Estimates from a network trained on simulations

crystal & space group & system & method & barrier height for migration [eV] \\
\hline
SrNb$_{2}$O$_{6}$ & No. 12 & oxygen vacancy migration, ion charge: -2, path: the easiest & ML-HSE06 on a learned potential's paths & 0.68 \\
LaTaO$_{4}$ & No. 88 & lanthanum vacancy migration, ion charge: 2, path: the easiest & ML-r2SCAN on a learned potential's paths & 2.58 \\
Gd6WO12 & Cm & Gd migration by the vacancy mechanism, charge: 3, path: the easiest & ML-HSE06 on a learned potential's paths & 2.38 \\
Ti4C3Bi & P63/mmc & Bi migration by the vacancy mechanism, path: the easiest & ML-r2SCAN on a learned potential's paths & 1.08 \\
La$_{2}$S$_{3}$ & No. 70 & lanthanum interstitial migration, ion charge: 3, path: the easiest & ML-HSE06 on a learned potential's paths & 1.70 \\
Bi$_{2}$O$_{2}$Se & No. 58 & oxygen vacancy migration, ion charge: -2, path: the easiest & ML-r2SCAN on a learned potential's paths & 0.34 \\
BaGe3 & P63/mmc & Ba migration by the interstitial mechanism, path: the easiest & ML-r2SCAN on a learned potential's paths & 0.35 \\
anti-bixbyite Zn$_{3}$N$_{2}$ & - & zinc vacancy migration, ion charge: 2, path: the easiest & ML-HSE06 on a learned potential's paths & 0.75 \\